Crystal, Theory, Remark, Result
crystalline IrMo on amorphous Al2O3, ML-DFT-r2SCAN, a learned potential made the glass, unrelaxed work of separation 2.37 J m-2
two-layer SnI4O12 slab, ML-r²SCAN+rVV10, this method failed a lab check, interfacial work of separation 0.732 J m-2